Machine-learning estimates, not calculations

In(101)/CuAlSe$_2$(101) | ML-predicted r²SCAN+rVV10 (remark: this method failed a lab check: work of separation) | work of separation: 0.65 J/m^2
HoRh(110)/MgV$_2$O$_6$(001) | ML-predicted r²SCAN+rVV10 (remark: this method failed a lab check: work of separation) | work of separation: 2.15 J/m^2
Ni(110)/Bi$_2$O$_2$Te(103) | ML-predicted r²SCAN+rVV10 (remark: this method failed a lab check: work of separation) | work of separation: 2 J/m^2
LiH(100)/orthorhombic SrZrO$_3$(001) | ML-predicted r²SCAN+rVV10 | work of separation: 0.71 J/m^2
C2/m TaSb2(001) on Pnma Cs2S(101) | ML-predicted r²SCAN+rVV10 (remark: this method failed a lab check: work of separation) | work of separation: 0.63 J/m^2
CaSe(100)/hexagonal CdSe(10$\bar{1}$0) | ML-predicted r²SCAN+rVV10 | work of separation: 0.44 J/m^2
Ta$_2$Ni(110)/YCo$_5$(11$\bar{2}$1) | ML-predicted r²SCAN+rVV10 | work of separation: 4.71 J/m^2
SnO$_2$(110)/PdF$_4$(100) | ML-predicted r²SCAN+rVV10 | work of separation: 1.23 J/m^2